Estimated by a model fitted to DFT

estimated HSE06 gives the Ga_Ti substitutional defect immediately neighbouring La occupying one Ti site in rutile TiO2 an energy gain upon Ga_Ti(-1) + La_Ti(-1) → Ga_Ti–La_Ti(-2) of 0.06 eV.
ML-estimated HSE06 gives C on Hf's site next to Cu on Hf's site in HfZrO4 (space group Pc) (an ordered alloy) a binding energy of the +2 complex of 1.47 eV.
ML-HSE06 gives the first-neighbour pair formed by Si substituting for In and Zr substituting for In in In0.5Ga0.5As, with In and Ga in alternate (001) planes (the real alloy is mostly random) a fixed-charge binding energy for Si_In(+1) + Zr_In(+1) → Si_In–Zr_In(+2) of -0.28 eV.
surrogate HSE06 gives an Al atom occupying a Hf site paired with a Na interstitial in HfO2 (space group Pca21) a fixed-charge binding energy for Al_Hf(0) + Na_i(+1) → Al_Hf–Na_i(+1) of 0.57 eV.
estimated HSE06 gives the Ga_Si-P_Si pair in Si2N2O (space group Cmc21) an energy released by the reaction Ga_Si(0) + P_Si(+1) → Ga_Si–P_Si(+1) of 0.41 eV.
ML-HSE06 gives a complex of substitutional beryllium on the gallium sublattice and a La_Ga substitution in wurtzite GaN a binding energy (positive if they attract) (Be_Ga(0) + La_Ga(0) → Be_Ga–La_Ga(0)) of 0.86 eV.
estimated HSE06 gives a F atom occupying an O site next to an extra, interstitial Mn atom in hexagonal La2O3 a complex binding energy with E_F at mid-gap of -0.12 eV.
surrogate HSE06 predicts that Mg on Y's site next to Y on O's site in C-type Y2O3 has a neutral binding energy of 4.62 eV.
surrogate HSE06 gives interstitial Li next to interstitial O in monoclinic ZrO2 a binding energy in the neutral charge state of 2.69 eV.
surrogate HSE06 gives the Zr_Sr substitutional defect in the first coordination shell of the C-on-Sr substitution in tetragonal SrTiO3 (space group I4/mcm) a binding energy of the neutral pair of 0.85 eV.
ML-estimated HSE06 gives S on O's site next to interstitial F in bixbyite In2O3 a fixed-charge binding energy for S_O(+6) + F_i(-1) → S_O–F_i(+5) of 2.42 eV.
estimated HSE06 predicts that the F_N-Fe_i pair in bulk hexagonal BN has a binding energy in the neutral charge state of 2.57 eV.